compound  space group  method  elastic constant C33 [GPa]
Ca2Sc9Zn26Ni3Ag3  Cmmm  ML-r2SCAN  135
MgZnGa  Imma  ML-r2SCAN  103
Sr8MgMn3  P4/mbm  ML-r2SCAN  32
Ni8InMg5La2  P-43m, no. 215  ML-r2SCAN  121
Ir2ReY3  P-4m2, no. 115  ML-r2SCAN  176
CuRh2La3  P-3m1, no. 164  ML-r2SCAN  98
Mg3Ni4Cu2P6  Immm  ML-r2SCAN  205
Ir2La6O  P21/c, no. 14  ML-r2SCAN  75
Sc2GeCuAl4  Amm2, no. 38  ML-r2SCAN  186
Y8Mn10PPd2S20O3  Cmmm, no. 65  ML-r2SCAN  123
Ca2InSbSe5  Cmc21  ML-r²SCAN+rVV10  63
TaTi2Sc7N10  P-1, no. 2  ML-r2SCAN  478